Machine-learning estimates for possibly hypothetical materials.

compound & symmetry & functional & α$_{dir}$(589 nm) [per μm] \\
\hline
Cu10(O2)(PO4)6 & P-3 & ML-r2SCAN shifted to the HSE06 gap & 3.7 \\
C$_{11}$H$_{15}$ClN$_4$O$_2$ & P$\bar{1}$, triclinic & ML-r2SCAN+rVV10 shifted to the HSE06 gap & 0.0 \\
Zn$_3$Al$_7$O$_{13}$Br & R3c, rhombohedral & ML-r2SCAN shifted to the HSE06 gap & 0.0 \\
SrLi$_{14}$V$_2$GeO$_{19}$ & P$\bar{3}$m1, trigonal & ML-r2SCAN+U shifted to the HSE06 gap & 0.0 \\